Q: What does ML-hybrid DFT (HSE06) give for Sm-site Zr in RbSmTe2 [R-3m, #166] (remark: further charges may be stable; 4f levels left out)?
A: The (+/0) defect level above the top of the valence band is 1.4 eV.

Task: estimate the ML-hybrid DFT (HSE06) result for F on S's site in BS [R-3m] (remark: further charges may be stable).
Answer: (+/0) defect level above the top of the valence band 1.0 eV

Task: estimate the ML-hybrid DFT (HSE06) result for Ca-site Sc in CaO [Fm-3m, #225] (remark: further charges may be stable).
Answer: (+/0) defect level above the top of the valence band 5.3 eV

Task: estimate the ML-DD-RSH-CAM result for Ti-site Al in NiTi2O2(PO4)2 [P21/c, #14] (remark: further charges may be stable).
Answer: (+/0) defect level above the top of the valence band 1.8 eV

Task: estimate the ML-hybrid DFT (HSE06) result for Hf-site Co in Hf3ZrO8 [P1, #1] (remark: further charges may be stable).
Answer: (+/0) defect level above the top of the valence band 0.6 eV

Task: estimate the ML-r²SCAN with HSE06 band edges result for a H monovacancy in Na2MgH4 [I4/mmm, #139] (remark: further charges may be stable).
Answer: (+/0) defect level above the top of the valence band 3.0 eV

Q: What does ML-hybrid DFT (HSE06) give for N-site O in monoclinic Li3BN2 (remark: further charges may be stable)?
A: The (+/0) defect level above the top of the valence band is 3.4 eV.

Q: What does ML-hybrid DFT (HSE06) give for P on F's site in CaF2 [Fm-3m] (remark: further charges may be stable)?
A: The (+/0) defect level above the top of the valence band is 4.1 eV.

Q: What does ML-r²SCAN with HSE06 band edges give for O-site Hf in GaTaO4 [P2/c, #13] (remark: further charges may be stable)?
A: The (+/0) defect level above the top of the valence band is 4.0 eV.

Task: estimate the ML-r²SCAN+rVV10 with HSE06 band edges result for a Te-on-Zn antisite in ZnHgTe2 [I-42d, #122] (remark: further charges may be stable).
Answer: (+/0) defect level above the top of the valence band 0.3 eV

Task: estimate the ML-hybrid DFT (HSE06) result for Se-site As in TlPt2Se3 [P-3m1, #164] (remark: further charges may be stable).
Answer: (+/0) defect level above the top of the valence band 0.0 eV

Q: What does ML-r²SCAN with HSE06 band edges give for S-site Te in orthorhombic LaS2 (remark: further charges may be stable)?
A: The (+/0) defect level above the top of the valence band is 0.2 eV.

Q: What does ML-hybrid DFT (HSE06) give for H-site Mg in C12H17NO7 [F-43m, #216] (remark: further charges may be stable)?
A: The (+/0) defect level above the top of the valence band is 3.4 eV.

Q: What does ML-hybrid DFT (HSE06) give for interstitial Te in Cd3HgTe4 [Cmme, #67] (remark: further charges may be stable)?
A: The (+/0) defect level above the top of the valence band is 0.3 eV.

Task: estimate the ML-r²SCAN with HSE06 band edges result for O-site N in Cs2Pt3O8 [C2/m, #12] (remark: further charges may be stable).
Answer: (+/0) defect level above the top of the valence band 0.2 eV

Q: What does ML-hybrid DFT (HSE06) give for V vacancy in AlVO4 [C2/m] (remark: further charges may be stable)?
A: The (+/0) defect level above the top of the valence band is 1.3 eV.

Q: What does ML-r²SCAN with HSE06 band edges give for Sc-site Zr in BaSc2Si3O10 [P21/m, #11] (remark: further charges may be stable)?
A: The (+/0) defect level above the top of the valence band is 5.5 eV.

Task: estimate the ML-r²SCAN+rVV10 with HSE06 band edges result for S on P's site in BaAgP [Cmcm] (remark: further charges may be stable).
Answer: (+/0) defect level above the top of the valence band 0.9 eV

Task: estimate the ML-DD-RSH-CAM result for In on Cd's site in MgCdSe2 [P-4m2] (remark: further charges may be stable).
Answer: (+/0) defect level above the top of the valence band 3.1 eV

Q: What does ML-hybrid DFT (HSE06) give for O-site F in Mg3WO6 [R-3, #148] (remark: further charges may be stable)?
A: The (+/0) defect level above the top of the valence band is 3.9 eV.

Task: estimate the ML-hybrid DFT (HSE06) result for Li-site Mg in LiOH·H2O [C2/m, #12] (remark: further charges may be stable).
Answer: (+/0) defect level above the top of the valence band 6.5 eV

Task: estimate the ML-hybrid DFT (HSE06) result for Br on Se's site in Sc2Se2O [R3m] (remark: further charges may be stable).
Answer: (+/0) defect level above the top of the valence band 1.8 eV

Task: estimate the ML-hybrid DFT (HSE06) result for a Sb monovacancy in Ca3SbP [P21/c, #14] (remark: further charges may be stable).
Answer: (+/0) defect level above the top of the valence band 1.4 eV

Q: What does ML-r²SCAN with HSE06 band edges give for interstitial Te in CrBi2Te4 [P21/m, #11] (remark: further charges may be stable)?
A: The (+/0) defect level above the top of the valence band is 0.3 eV.

Q: What does ML-DD-RSH-CAM give for La-site Zr in LaMg2NbN4 [Pmn21, #31] (remark: further charges may be stable)?
A: The (+/0) defect level above the top of the valence band is 3.5 eV.

Task: estimate the ML-DFT (r2SCAN) result for Be-site Ni in BeO [P63mc, #186] (remark: further charges may be stable).
Answer: (+/0) defect level above the top of the valence band 2.1 eV

Q: What does ML-r²SCAN with HSE06 band edges give for interstitial Zn in ZnCd3O4 [P-43m, #215] (remark: further charges may be stable)?
A: The (+/0) defect level above the top of the valence band is 1.3 eV.

Q: What does ML-hybrid DFT (HSE06) give for a N monovacancy in CrN2 [P63/mmc, #194] (remark: further charges may be stable)?
A: The (+/0) defect level above the top of the valence band is 0.3 eV.

Task: estimate the ML-r²SCAN with HSE06 band edges result for interstitial Mg in MgO [R3m] (remark: further charges may be stable).
Answer: (+/0) defect level above the top of the valence band 5.7 eV

Q: What does ML-r²SCAN+rVV10 with HSE06 band edges give for an In-on-Sr antisite in Sr3In2As4 [C2/c, #15] (remark: further charges may be stable)?
A: The (+/0) defect level above the top of the valence band is 0.4 eV.

Q: What does ML-hybrid DFT (HSE06) give for O-site Cl in LiNbO3 [R-3, #148] (remark: further charges may be stable)?
A: The (+/0) defect level above the top of the valence band is 4.1 eV.

Q: What does ML-hybrid DFT (HSE06) give for As-site O in MgAs4 [P41212, #92] (remark: further charges may be stable)?
A: The (+/0) defect level above the top of the valence band is 0.3 eV.